Wherever a method is named below, the value is a machine-learned estimate of what it would give, not a calculation or measurement. Some random noise has been added.

For the Nb(110)-on-HfN(110) (rock salt structure) interface carrying 1.2e15 H atoms per square centimetre (remark: this method has passed no lab check, and failed one on pairs that react), the relaxed separation energy per unit area expected from estimated r2SCAN+rVV10 is about 2.60 J/m2.
The work of separation after relaxation for W(110) deposited over C impurities at 6.5e14 cm⁻² on Mo-ended CuAl2-type Mo2B(001) (remark: not checked against measurements), according to estimated r2SCAN, is about 4.5 J/m².
The relaxed interfacial work of separation for the W(110)/rutile-type IrO2(100) interface with 8.3 atoms of F per square nanometre (remark: this method has passed no lab check, and failed one on pairs that react), according to estimated r2SCAN+rVV10, is about 2.7 J/m².
With estimated r2SCAN+rVV10, the film-substrate work of separation (including relaxation, with the impurity remaining on the surface where it is more stable) for Sn(100) in contact with W-ended WC(0001) (tungsten carbide structure) across an interface containing 0.95 ML of N (remark: this method has passed no lab check, and failed one on pairs that react) is 1.4 J/m².
With the estimated r2SCAN functional, the work of separation (relaxed separated slabs minus the joined interface, per unit area, with the impurity on its preferred side) for Ag(111) in contact with TiO2(110) (rutile structure) across an interface containing O at an areal density of 5.2 nm^-2 (remark: not checked against measurements) works out to 1.19 J/m2.
Based on estimated r2SCAN, the relaxed separation work for a layer of Ru(0001) on a substrate of zircon-type YVO4(100) with 1.1e15 Si atoms per square centimetre sandwiched between them (remark: not checked against measurements) is estimated at 0.73 J/m2.
